Output of a DFT surrogate for known or invented materials (not first-principles results):

CrN6Y5 (C2/m) by ML-HSE06 hybrid DFT -> estimated band gap 1.22 eV
CoMoTiV (F-43m) by ML-r2SCAN meta-GGA -> estimated band gap 0.00 eV
Hf2La2O7 (Fd-3m), N dopant on an O site, growth conditions giving the lowest defect formation energy by ML-r2SCAN with HSE06 band edges (remark: further charges may be stable) -> formation energy for EF in the middle of the band gap 0.98 eV
CaPtTe (F-43m), (2 1 0) slab by ML-r2SCAN meta-GGA -> specific surface energy 0.70 J m-2
As7Cs6P3Sb3 (Fmmm), at a temperature of 300 K by ML-r2SCAN+rVV10 -> isotopically pure κph 0.35 W/(m·K)
non-crystalline 65.3Nb2O5·34.7TeO2 by ML-r2SCAN+rVV10 (remark: a learned potential made the glass) -> Young's modulus 63 GPa
Ba3SnO (111)/TaO2 (101) interface, lattice match 2 by ML-r2SCAN+rVV10 (remark: this method failed a lab check) -> work of interfacial separation 1.80 J m-2
In0.75Ga0.25As/Al0.625Ga0.375As0.4375Sb0.5625 on InP(001) by ML-HSE06 + SOC (remark: this method failed a lab check) -> conduction band offset Ec(second layer) − Ec(first layer) 1.17 eV
AgAuRe4 (P2/c), (0 1 0) slab by an ML model of the study of adsorption in HSE06+D4 (starting from r2SCAN's structures) -> E_ads(S) from HSE06+D4 -0.52 eV
As8Cd3Mn3Y3 (C2/m), (1 1 -1) slab by ML-r2SCAN+rVV10 -> specific surface energy 0.90 J m-2
CaCuO8Re2 (C2/m) by ML-r2SCAN meta-GGA -> estimated band gap 0.00 eV
GaNi8Pt3 (Cm) by ML-r2SCAN meta-GGA -> compression modulus 215 GPa